| compound | symmetry | case | functional | remark | result |
|---|---|---|---|---|---|
| Rb3Nb2Br9 | P63/mmc | - | ML-r2SCAN+rVV10 | - | predicted smallest direct gap 0.57 eV |
| SrGa2Ge | No. 62 | - | ML-r²SCAN | - | Fermi-level density of states 0.229 per eV per atom |
| KMgGe3Pd3 | No. 99 | - | ML-r²SCAN | - | formation energy with SOC -0.39 eV per atom |
| SrCdMg2 | No. 166 | - | ML-r²SCAN | - | best-axis ρλ 14.2 ×10⁻¹⁶ Ω m² |
| La5RhIn2 | No. 55 | - | ML-r²SCAN | - | ratio of absorption cross-section to particle volume for a small sphere suspended in water at wavelengths of 400 to 700 nm 20.5 μm²/μm³ |
| P2MoO8 | No. 12 | - | ML-r²SCAN | - | predicted hydrostatic deformation potential of the lowest direct gap (dE/d ln V) -0.11 eV |
| Tm2Ta8Te6C7 | Pmmm | - | ML-r2SCAN+rVV10 | - | shear wave velocity 2.22 km/s |
| K2ZrF6 (potassium hexafluorozirconate) | No. 186 | - | ML-r²SCAN | - | Fröhlich polaron coupling constant for holes 21.6 |
| Os (0001)/Ta-terminated Ta2AlC (0001) interface | - | - | ML-r2SCAN+rVV10 | - | interfacial separation 2.28 angstrom |
| Cu3Bi2S2 | Pmma | - | ML-r²SCAN | - | Young's modulus E 40.5 GPa |
| Cs4UCl7 | C2/m | - | ML-r2SCAN+U+rVV10 | - | vibrational free energy F_vib at T = 50 K 16.7 meV atom⁻¹ |
| La3Au4Zn2 | No. 12 | - | ML-r²SCAN | - | E_coh per atom 3.96 eV per atom |
| YCrCoCuAs3 | No. 11 | - | ML-r²SCAN | - | magnetization M 0.002 μ_B/atom |
| Rb2AgRhS5 | No. 9 | - | ML-r2SCAN+rVV10 | - | vibrational free energy F_vib at T = 600 K -175 meV atom⁻¹ |
| FeTe2 (iron ditelluride) | No. 58 | F substitutional on Te, under the most favorable growth conditions for the defect | ML-r2SCAN with HSE06 band edges | further charges may be stable | formation energy in the -1 charge state with the Fermi level at the valence band maximum 3.13 eV |
| Sn3S2 | No. 62 | - | ML-r²SCAN | - | elastic constant C44 19.1 GPa |
| Zn9In3GaP3N15 | No. 31 | - | ML-r²SCAN | - | magnitude of the hydrostatic piezoelectric strain constant 0.38 pC/N |
| V12PdGa3 | No. 47 | - | ML-r²SCAN | - | optical reflectivity R at 450 nm 58.0 % |
| MgRuIr6 | No. 123 | - | ML-r²SCAN | - | optical reflectivity R at 450 nm 72.3 % |
| SrCo(PO4)F | P212121 | - | ML-r2SCAN+U | - | bulk-to-shear modulus ratio 2.13 |
| LuRuGa | Pnma | - | ML-r²SCAN | - | Fermi-level density of states 0.63 per eV per atom |
| K2TlNpBr6 | No. 31 | - | ML-r2SCAN+rVV10 shifted to the HSE06 gap | - | direct absorption onset at α = 1 μm⁻¹ 4.33 eV |
| BaSr3SbAsO | No. 8 | - | ML-r²SCAN | - | maximum phonon gap 24 cm-1 |
| MgSc2S4 (magnesium scandium sulfide) | No. 10 | - | ML-r2SCAN+rVV10 | - | m*h,∥c 1.37 mₑ |